Values estimated by a neural network for known or invented materials (not simulated directly).

When Cs4Cu2BrClF6 (P-1, triclinic) is calculated with ML-r2SCAN + spin-orbit coupling, the valence-band spin-splitting coefficient α is 0.0000 eV Å.
We ran ML-r2SCAN + spin-orbit coupling on InICl2 (P-1, triclinic) and found that its valence-band spin-splitting coefficient α is 0.0000 eV Å.
When Tl4Sc3YS8 (R-3m, rhombohedral) is calculated with ML-r2SCAN + spin-orbit coupling, the valence-band spin-splitting coefficient α is 0.0000 eV Å.
When RbTeO4 (P-1, triclinic) is calculated with ML-r2SCAN + spin-orbit coupling, the valence-band spin-splitting coefficient α is 0.0000 eV Å.
We ran ML-r2SCAN + spin-orbit coupling on KGa2AsF10 (P-1, triclinic) and found that its valence-band spin-splitting coefficient α is 0.0000 eV Å.
We ran ML-r2SCAN + spin-orbit coupling on C15H14F3N3S3 (P-1, triclinic) and found that its valence-band spin-splitting coefficient α is 0.0000 eV Å.
We ran ML-r2SCAN + spin-orbit coupling on K6HfCF18 (P42/nmc) and found that its valence-band spin-splitting coefficient α is 0.0000 eV Å.
When PbSbSe2Cl (P-1, triclinic) is calculated with ML-r2SCAN + spin-orbit coupling, the valence-band spin-splitting coefficient α is 0.0000 eV Å.
When SrYAgTe3 (C2/m, monoclinic) is calculated with ML-r2SCAN + spin-orbit coupling, the valence-band spin-splitting coefficient α is 0.0000 eV Å.
When Cs2CaThS4 (P2/m, monoclinic) is calculated with ML-r2SCAN + spin-orbit coupling, the valence-band spin-splitting coefficient α is 0.0000 eV Å.
When Ba3(BO3)As (P63/mmc, hexagonal) is calculated with ML-r2SCAN + spin-orbit coupling, the valence-band spin-splitting coefficient α is 0.0000 eV Å.
We ran ML-r2SCAN + spin-orbit coupling on SiPdS3 (P21/c, monoclinic) and found that its valence-band spin-splitting coefficient α is 0.0000 eV Å.
We ran ML-r2SCAN + spin-orbit coupling on Ni2MgSiS4 (Pmn21, orthorhombic) and found that its valence-band spin-splitting coefficient α is 0.0731 eV Å.
We ran ML-r2SCAN + spin-orbit coupling on CdBiBSe4 (C2/m, monoclinic) and found that its valence-band spin-splitting coefficient α is 0.0000 eV Å.
When RbGe2O2(AsO4) (C2/c, monoclinic) is calculated with ML-r2SCAN + spin-orbit coupling, the valence-band spin-splitting coefficient α is 0.0000 eV Å.
We ran ML-r2SCAN + spin-orbit coupling on Sr2CdO2Br2 (C2/m, monoclinic) and found that its valence-band spin-splitting coefficient α is 0.0000 eV Å.
We ran ML-r2SCAN + spin-orbit coupling on RbBa2SiO4F (I4/mcm, tetragonal) and found that its valence-band spin-splitting coefficient α is 0.0000 eV Å.
When Rb2Li2ThSe4 (C2/m) is calculated with ML-r2SCAN + spin-orbit coupling, the valence-band spin-splitting coefficient α is 0.0000 eV Å.
When K2Cd2Po2S (C2/m, monoclinic) is calculated with ML-r2SCAN + spin-orbit coupling, the valence-band spin-splitting coefficient α is 0.0000 eV Å.
When AgCd2AlSe4 (Cm, monoclinic) is calculated with ML-r2SCAN + spin-orbit coupling, the valence-band spin-splitting coefficient α is 0.1938 eV Å.
When Mg3As2S8 (R-3m, rhombohedral) is calculated with ML-r2SCAN + spin-orbit coupling, the valence-band spin-splitting coefficient α is 0.0000 eV Å.
We ran ML-r2SCAN + spin-orbit coupling on CsKBr6 (P2/m) and found that its valence-band spin-splitting coefficient α is 0.0000 eV Å.
We ran ML-r2SCAN + spin-orbit coupling on LaPaTe4 (R-3m, rhombohedral) and found that its valence-band spin-splitting coefficient α is 0.0000 eV Å.
We ran ML-r2SCAN + spin-orbit coupling on Ba2TiS4 (P21/m, monoclinic) and found that its valence-band spin-splitting coefficient α is 0.0000 eV Å.
When K2SiO4 (Fddd, orthorhombic) is calculated with ML-r2SCAN + spin-orbit coupling, the valence-band spin-splitting coefficient α is 0.0000 eV Å.
We ran ML-r2SCAN + spin-orbit coupling on BaCdSnO3 (P21/m) and found that its valence-band spin-splitting coefficient α is 0.0000 eV Å.
When C14H18Br2N2S2 (P-1, triclinic) is calculated with ML-r2SCAN + spin-orbit coupling, the valence-band spin-splitting coefficient α is 0.0000 eV Å.
When Sr2DyGaTe5 (Cmc21) is calculated with ML-r2SCAN + spin-orbit coupling, the valence-band spin-splitting coefficient α is 0.1914 eV Å.
We ran ML-r2SCAN + spin-orbit coupling on K3ScP2 (Ibam) and found that its valence-band spin-splitting coefficient α is 0.0000 eV Å.
When Na3TiAlGa2S8 (P21, monoclinic) is calculated with ML-r2SCAN + spin-orbit coupling, the valence-band spin-splitting coefficient α is 0.0722 eV Å.
When C16H28Bi2NiTe10S4 (P-1) is calculated with ML-r2SCAN + spin-orbit coupling, the valence-band spin-splitting coefficient α is 0.0000 eV Å.
We ran ML-r2SCAN + spin-orbit coupling on Li2AcNdTe4 (P-1) and found that its valence-band spin-splitting coefficient α is 0.0000 eV Å.